Estimated by a model fitted to DFT

1. P4/mmm CoPt(001) on R-3m KLaTe2(01-12): estimated r2SCAN+rVV10 (remark: this method failed a lab check: work of separation) work of separation W_sep 1.58 J m⁻²
2. Fm-3m ZrO2(110) on Pnma NaMgF3(010): estimated r2SCAN+rVV10 work of separation W_sep 1.26 J m⁻²
3. Cr₂AlC(0001) with a SrPd₂(111) overlayer: estimated r2SCAN+rVV10 work of separation W_sep 2.8 J m⁻²
4. GeSe(100) with a Co₂Si(100) overlayer: estimated r2SCAN+rVV10 (remark: this method failed a lab check: work of separation) work of separation W_sep 2.56 J m⁻²
5. P-6m2 WN(10-10) on P43212 ZnP2(001): estimated r2SCAN+rVV10 (remark: this method failed a lab check: work of separation) work of separation W_sep 0.51 J m⁻²
6. P42/mnm IrO2(100) on Fd-3m MgCu2(111): estimated r2SCAN+rVV10 work of separation W_sep 4.37 J m⁻²
7. P21212 Pd7Se4(110) on P63/mmc Cd(10-10): estimated r2SCAN+rVV10 work of separation W_sep 2.08 J m⁻²
8. Fd-3m Mg2GeO4(110) on Pm-3m RbGeI3(110): estimated r2SCAN+rVV10 work of separation W_sep 0.89 J m⁻²
9. cubic CsPbBr₃(100) with a CuAu(101) overlayer: estimated r2SCAN+rVV10 (remark: this method failed a lab check: work of separation) work of separation W_sep 0.71 J m⁻²
10. AlF₃(112̄0) with an Al(110) overlayer: estimated r2SCAN+rVV10 (remark: this method failed a lab check: work of separation) work of separation W_sep 0.43 J m⁻²
11. AlB2-type YSi₂(112̄0) with a Pt₂Si₃(0001) overlayer: estimated r2SCAN+rVV10 work of separation W_sep 2.41 J m⁻²
12. hexagonal Co(0001) with a ZrRh₃(100) overlayer: estimated r2SCAN+rVV10 work of separation W_sep 4.25 J m⁻²